Estimated by a model fitted to DFT

The (O<sub>i</sub> + Mn<sub>i</sub>) complex in monoclinic hafnia was studied in estimated DFT-HSE06, where its E<sub>bind</sub> (Mn<sub>i</sub><sup>••</sup> + O<sub>i</sub>′′ -> (Mn<sub>i</sub>-O<sub>i</sub>)<sup>×</sup>, positive means attraction) equals 1.59 eV.

The (Sb<sub>Si</sub> + Mo<sub>Si</sub>) complex in Si (silicon) was studied in ML-estimated DFT-HSE06, where its E<sub>bind</sub> (Mo<sub>Si</sub><sup>×</sup> + Sb<sub>Si</sub><sup>•</sup> + e⁻ -> (Mo<sub>Si</sub>-Sb<sub>Si</sub>)<sup>×</sup>, positive means attraction) equals 0.37 eV.